Approximate values: calculated results with some random noise added.

This section concerns N_O–Sn_Hf in monoclinic hafnium oxide (P21/c), whose binding energy (positive if they attract) (N_O(+1) + Sn_Hf(0) → N_O–Sn_Hf(+1)) in approximate PBE0 is 0.3 eV.
For the junction between ZnSe0.125S0.875 and Zn0.75Cd0.25S0.9375Te0.0625 (substrate: ZnS0.875Se0.125(001)), the electron barrier from the first layer into the second at the approximate HSE06 + SOC level of theory is about -0.58 eV.
The approximate r2SCAN meta-GGA number for the top of the highest hop in which the guest moves of diffusion of the Si_Ta-V_Ta complex in tantalum (Im-3m, bcc) is about 0.94 eV.
Based on approximate r2SCAN meta-GGA, the lowest energy found relative to the nearest pair (charge -2, 4.54 Å apart) for La_Hf–N_O in HZO (Pc, ordered alloy structure) is estimated at 0.09 eV.
System: Cl on O's site next to Ga on Zn's site in wurtzite ZnO (P63mc); functional: approximate r2SCAN meta-GGA; lowest energy found relative to the nearest pair (charge +2, 3.79 Å apart): about -0.41 eV.
The approximate r2SCAN meta-GGA functional places the lowest energy found relative to the nearest pair (charge -1, 4.2 Å apart) for V_O–V_Sc in cubic scandium oxide (Ia-3) at about 1.5 eV.
The binding energy (positive if they attract) (between neutral defects) that approximate HSE06 hybrid DFT assigns to Te_As–Te_As in zinc blende gallium arsenide is -0.9 eV.
Approximate r2SCAN meta-GGA | diffusion of the Zn_Ta-V_Ta complex in tantalum (Im-3m, bcc) | top of the highest hop in which the guest moves | 0.81 eV
Result for S for Ge in the film (site 1, with 1 Ti, 3 Ge and 1 Si as neighbours) at a contact of amorphous Ti0.50(Si,Ge)0.50 on Si0.5Ge0.5, sample 1, approximate r²SCAN (VASP, relaxed) level, shift of the electron barrier: 0.03 eV.
With exchange and correlation described by approximate HSE06 hybrid DFT, the top of the highest hop in which the guest moves for diffusion of the O_C-V_C complex in silicon carbide (F-43m, 3C, +2 charge state) is about 2.65 eV.
